Task: estimate the ML-RPBE result for the AlV4C3(10-10) surface [P63/mmc].
Answer: adsorption energy of atomic nitrogen at the GGA-RPBE level -1.13 eV

Q: What does an ML model of a learned potential give for non-crystalline LaSiTaON (24.81 at.% La, 13.18 at.% Si, 0.78 at.% Ta, 52.66 at.% O and 8.57 at.% N)?
A: The mass per unit volume is 5.35 g/cm^3.

Q: What does ML-r2SCAN with HSE06's shift give for non-crystalline Ga–Ge–Se (21 at.% Ga, 46 at.% Ge and 33 at.% Se) (remark: a learned potential made the glass; this method failed a lab check)?
A: The estimated optical band gap (Tauc) is 0.77 eV.

Q: What does ML-r2SCAN+rVV10 give for Al(NO3)2F [P21/c]?
A: The formation energy from the elements is -1.23 eV/atom.

Q: What does ML-r2SCAN+rVV10 give for Co(0001) [P63/mmc] deposited on TaB2(10-11) [P6/mmm], fit 3 (remark: this method failed a lab check)?
A: The separation work is 3.79 J m⁻².

Task: estimate the ML-DFT-r2SCAN result for Cu6Pt3Pd [P21/m].
Answer: ωp 4.83 eV

Q: What does ML-DFT-HSE06 give for Cr3Ca2F19 [Imma]?
A: The high-frequency dielectric constant is 2.37.

Q: What does ML-r2SCAN+rVV10 give for the W(110)/A-type sesquioxide-structured La2O3(0001) interface (remark: this method failed a lab check)?
A: The ideal work of separation (W_sep) is 1.62 J m⁻².